Q: What does ML-HSE06 give for rhombohedral lithium tin telluride (LiSn2Te3) (#166)?
A: The predicted energy band gap is 0.00 eV.

Q: What does ML-HSE06 give for monoclinic thallium potassium plutonium chloride (Tl2KPuCl6) (#12)?
A: The predicted energy band gap is 3.45 eV.

Task: estimate the ML-HSE06 + SOC result for Al0.1875Ga0.8125N/In0.25Al0.375Ga0.375N on AlN(0001) (remark: this method failed a lab check).
Answer: conduction-band edge of In0.25Al0.375Ga0.375N above that of Al0.1875Ga0.8125N -0.57 eV

Task: estimate the ML-r2SCAN result for monoclinic scandium niobium vanadium germanide (Sc8Nb7VGe8) (#12).
Answer: E_form -0.67 eV atom⁻¹

Task: estimate the ML-r2SCAN+rVV10 result for monoclinic hafnium lead sulfide (HfPb2S6) (#6).
Answer: predicted energy band gap 0.76 eV

Q: What does ML-r2SCAN give for monoclinic RbHfAsSe (#11)?
A: The valence-band hole effective mass is 0.45 m0.

Task: estimate the ML-r2SCAN result for ScTa on amorphous HfO2 (remark: a learned potential made the glass).
Answer: work of separation W_sep without relaxation 3.89 J/m^2

Q: What does ML-r2SCAN+U and HSE06 give for orthorhombic Np2Ni3SnMoO12 (#36)?
A: The ε(0) is 15.2.